hafnium copper antimonide Hf2CuSb3 (P-4m2); ML-r2SCAN+rVV10; bulk modulus 106 GPa
Pm-3m BaSnO3(100) on Fd-3m MgSc2S4(100); ML-r2SCAN+rVV10 with HSE06 band edges; valence offset (film less substrate) -1.27 eV
mercury osmium oxide Hg6OsO6 (R-3); ML-DFT-r2SCAN; hole mass 1.07 m_e
intermetallic Y3Ga5 (Cmcm), (1 3 0) facet; ML-DFT-r2SCAN; work function 3.73 eV
Zr5Co2NiSb2P (R3m); ML-DFT-r2SCAN; estimated band gap 0.00 eV
Nd3SiN3 (P21/m); ML-DFT-r2SCAN; shear modulus 76 GPa
Ho6NpO12 (R-3); ML-DFT-r2SCAN; electronic permittivity by r2SCAN 4.21
La4FeNi7B8Te4 (I4/mmm), neutral missing Te atom (v_Te), under tellurium-rich conditions; ML-DFT-r2SCAN; formation energy 2.64 eV
nickel tantalum oxide NiTaO3 (P1); ML-r2SCAN+U+rVV10; shear modulus 75 GPa
magnesium chromium tin oxide Mg2CrSnO6 (R3); ML-DFT-HSE06; estimated band gap 2.18 eV
intermetallic Ba8SrMg2 (C2/m); ML-DFT-r2SCAN; estimated band gap 0.00 eV
In (Cmce), dilute substitutional B (B_In); ML-r2SCAN+rVV10; heat of solution from its element 2.11 eV
Hf in the Ti matrix (T = 400 K); ML-DFT-r2SCAN; free energy of segregation to grain boundaries -0.15 eV
tin sulfide SnS2 (P-3m1), P substituting for S (P_S); ML-r2SCAN+rVV10 with HSE06 band edges (remark: further charges may be stable); transition level above valence band (0/-1) 1.18 eV
SiSe2 (Ibam), (0 2 1) facet, from the bulk band edges; ML-DFT-HSE06; ionization potential 6.29 eV
lanthanum gadolinium oxide La7GdO12 (C2/c), temperature: 300; ML-DFT-r2SCAN; mean lattice thermal conductivity with one isotope of each element at 300 K by the Boltzmann equation in r2SCAN 5.9 W/(m K)